Estimated by a model fitted to DFT

Fm-3m Al(100) on I-42d CdSnP2(100) by ML-r²SCAN+rVV10 (remark: this method failed a lab check: work of separation) → ideal work of separation 1.23 J/m²
CoAl (110)/BaZrO₃ (110) by ML-r²SCAN+rVV10 (remark: this method failed a lab check: work of separation) → ideal work of separation 1.39 J/m²
B₁₃C₂ (0001)/SrAg₅ (11-21) by ML-r²SCAN+rVV10 → ideal work of separation 2.42 J/m²
Nb₃B₄ (001)/TaAs (103) by ML-r²SCAN+rVV10 → ideal work of separation 3.77 J/m²
Nb₃Pt (110)/Nb₅Ge₃ (110) by ML-r²SCAN+rVV10 → ideal work of separation 4.75 J/m²
Pm-3m HoMg(100) on P63/mmc Mo2GaC(0001) by ML-r²SCAN+rVV10 → ideal work of separation 3.54 J/m²
TiRu (110)/cubic TaN (100) by ML-r²SCAN+rVV10 → ideal work of separation 3.59 J/m²
Cu (111) on BaO (001) by ML-r²SCAN+rVV10 (remark: this method failed a lab check: a work of adhesion's change between two substrates) → ideal work of separation 0.85 J/m²
P6/mmm NbB2(10-11) on Pm-3m RuAl(100) by ML-r²SCAN+rVV10 → ideal work of separation 5.28 J/m²
R-3m PdCoO2(01-15) on R-3m CuRhO2(10-14) by ML-r²SCAN+rVV10 (remark: this method failed a lab check: work of separation) → ideal work of separation 2.02 J/m²
monoclinic Ga₂O₃ (100)/InGaAs₂ (001) [zincblende (100)] by ML-r²SCAN+rVV10 → ideal work of separation 0.57 J/m²
Fe (110)/Sc₂O₃ (110) by ML-r²SCAN+rVV10 (remark: this method failed a lab check: work of separation) → ideal work of separation 1.26 J/m²
AgMg(110) on B-ended HfB2(0001) (aluminium diboride structure) by ML-r²SCAN+rVV10 (remark: this method has passed no lab check, and failed one on pairs that react) → ideal work of separation 3.1 J/m²
LaYO₃ (001)/cubic SrZrO₃ (110) by ML-r²SCAN+rVV10 → ideal work of separation 2.74 J/m²
LiGa (111)/Na₃P (0001) by ML-r²SCAN+rVV10 (remark: this method failed a lab check: work of separation) → ideal work of separation 0.73 J/m²
In (101)/PdAs₂ (111) by ML-r²SCAN+rVV10 → ideal work of separation 1.69 J/m²
LaZn₅ (10-10)/BaMg₂P₂ (10-11) by ML-r²SCAN+rVV10 (remark: this method failed a lab check: work of separation) → ideal work of separation 1.21 J/m²
VH₂ (111)/AlSb (111)A by ML-r²SCAN+rVV10 (remark: this method failed a lab check: work of separation) → ideal work of separation 0.84 J/m²
AuSn (10-11)/Au (100) by ML-r²SCAN+rVV10 → ideal work of separation 1.9 J/m²
LaCu₂ (0001)/In (101) by ML-r²SCAN+rVV10 → ideal work of separation 2 J/m²
AgScO₂ (01-12)/KBr (100) by ML-r²SCAN+rVV10 → ideal work of separation 0.41 J/m²
PdTe₂ (0001)/bcc W (110) by ML-r²SCAN+rVV10 → ideal work of separation 2.47 J/m²
BeTe (110)/Li₂O (111) by ML-r²SCAN+rVV10 → ideal work of separation 0.23 J/m²
Pm-3m MgAg(110) on Fm-3m YB12(111) by ML-r²SCAN+rVV10 → ideal work of separation 2.9 J/m²
HfRu (100)/Ru (0001) by ML-r²SCAN+rVV10 → ideal work of separation 5.13 J/m²
P-6m2 NbN(10-10) on P63mc KSnAs(10-10) by ML-r²SCAN+rVV10 (remark: this method failed a lab check: work of separation) → ideal work of separation 1.05 J/m²
ZrRh₃ (100)/Ir (111) by ML-r²SCAN+rVV10 → ideal work of separation 5.07 J/m²
Fd-3m ScNi2(100) on I4/mmm Ba2ZnN2(001) by ML-r²SCAN+rVV10 (remark: this method failed a lab check: work of separation) → ideal work of separation 2.03 J/m²
Ti₂InN (10-10)/PtCoO₂ (01-12) by ML-r²SCAN+rVV10 → ideal work of separation 2.25 J/m²
Pr₂O₂S (0001)/monoclinic Al₂O₃ (100) by ML-r²SCAN+rVV10 → ideal work of separation 0.79 J/m²
hexagonal Co (0001)/AgGaS₂ (110) by ML-r²SCAN+rVV10 (remark: this method failed a lab check: work of separation) → ideal work of separation 1.95 J/m²
Im-3m Fe(111) on P-3m1 Nd2O2Se(0001) by ML-r²SCAN+rVV10 (remark: this method failed a lab check: work of separation) → ideal work of separation 2.07 J/m²